# Output of a DFT surrogate for real and hypothetical materials (not calculations)

ML-r2SCAN meta-GGA gives melt-quenched amorphous Al₀.₄₅Si₀.₄₂La₀.₁₃O₁.₅₁₃N₀.₁₃₂ (remark: a learned potential made the glass) an estimated band gap including tail states of 3.68 eV.
ML-r2SCAN meta-GGA predicts that NaLa(CO3)2 (Pmc21) has a shear modulus of 34.6 GPa.
ML-HSE06 with spin–orbit coupling predicts that Zn0.5Cd0.5Se/In0.9375Ga0.0625As0.8125P0.1875 on GaAs(001) (remark: this method failed a lab check) has a VBO (Zn₀.₅Cd₀.₅Se − In₀.₉₃₇₅Ga₀.₀₆₂₅As₀.₈₁₂₅P₀.₁₈₇₅) of -0.92 eV.
ML-r2SCAN meta-GGA predicts that a neutral vacant nitrogen site in monoclinic Y₂ZrNbN₄ (P2/m, no. 10) (N-rich limit) has an E_f of 3.49 eV.
ML-HSE06 hybrid DFT gives NaAlSiS4 (I-4) an estimated band gap Eg of 4.74 eV.
ML-r2SCAN+rVV10 predicts that a Mg(101̄0) contact to single-layer WSSe (Se side down) has a rigid work of separation of 0.43 J m⁻².
an ML model of the study of adsorption in HSE06+D4 (starting from r2SCAN+rVV10's structures) gives a monoclinic Na₂BiAsO₆(100) slab (P2₁/c, no. 14) an energy of adsorption of oxygen from D4-corrected HSE06 of 2.99 eV.
ML-HSE06 hybrid DFT gives aluminum on the silver site in tetragonal AgAl₂SbS₂ (I4̄m2, no. 119) (remark: further charges may be stable) a charge-state transition level (+/0) referenced to the VBM of 1.26 eV.
ML-r2SCAN meta-GGA predicts that a Pt₅Ga₃/O-terminated diamond(100) Schottky contact has an interfacial energy per unit area (γ_int) of -1.17 J m⁻².
ML-r2SCAN+rVV10 predicts that P63/mcm Zr5Si3(0001) on P212121 BaSiO3(001) (remark: this method failed a lab check) has an ideal work of separation of 1.21 J m⁻².
ML-HSE06 with spin–orbit coupling predicts that the HgₓMg₁₋ₓS (x = 0.0625)/Zn₀.₃₁₂₅Cd₀.₅₆₂₅Mg₀.₁₂₅S interface grown on GaAs(110) (remark: this method failed a lab check) has a VBO (Hg₀.₀₆₂₅Mg₀.₉₃₇₅S − Zn₀.₃₁₂₅Cd₀.₅₆₂₅Mg₀.₁₂₅S) of -0.59 eV.
ML-r2SCAN+rVV10 predicts that a Pd(100) contact to single-layer MoSe₂ has a rigid work of separation of 1.46 J m⁻².
ML-r2SCAN meta-GGA predicts that the a-HfSiO₄–largely disordered Zr₃Zn interface (remark: a learned potential made the glass; this method failed a lab check) has a Φm,eff of 3.91 eV.
ML-r2SCAN meta-GGA predicts that orthorhombic La₄Zn₂InGa₆Rh₃ (Pmn2₁, no. 31) has an E_f of -0.72 eV atom⁻¹.
ML-r2SCAN+rVV10 gives a rhombohedral Sn₂Ge₂Te₃(112̄0) slab (R3̄m, no. 166) a surface energy γ of 0.42 J m⁻².
ML-r2SCAN+U predicts that a neutral Mn vacancy in MnSiO3 (I41/a) (Mn-rich) has an E_f of 4.21 eV.
ML-r2SCAN meta-GGA gives amorphous Fe41Co40Hf19 (remark: a learned potential made the glass; the modulus is about 15% above a fully relaxed glass's) an elastic modulus of 142 GPa.
ML-r2SCAN+rVV10 with HSE06 band edges predicts that R3m GeTe(112̄0) on Fm3̄m PbS(100), coincidence cell 2 has a VBO (GeTe − PbS) of 0.33 eV.
ML-r2SCAN+rVV10 predicts that melt-quenched amorphous (GeO₂)₀.₄₇(WO₃)₀.₂₅(ZnO)₀.₁₆(SnO₂)₀.₁₂ (remark: a learned potential made the glass) has a formation energy relative to the pure elements of -1.85 eV atom⁻¹.
ML-r2SCAN meta-GGA predicts that tetragonal BaMgAl₂F₁₀ (I4/mmm, no. 139) has a valence-band hole effective mass of 8.5 m_0.
ML-RPBE predicts that an orthorhombic SiOSe(102) slab (Pnma, no. 62) has a N adsorption energy (RPBE) of 1.58 eV.
ML-HSE06 hybrid DFT predicts that a triclinic BaGeO₃(010) slab (P1̄, no. 2) (from the bulk band edges) has a VBM depth below vacuum of 6.27 eV.
ML-r2SCAN+rVV10 gives trigonal Ba₄Zr₃Si₂Ni₂S₁₄ (P31m, no. 157) an electron band mass of 0.86 m_0.
ML-r2SCAN+rVV10 predicts that cubic Ba₁₂Au₆Zn (Im3̄, no. 204) has a shear modulus of 7.1 GPa.